Properties predicted by machine learning for real and hypothetical materials:

[ML-r²SCAN+rVV10] triclinic Au₅Ge₂As₃ (P1̄): enthalpy of formation = 0.03 eV/atom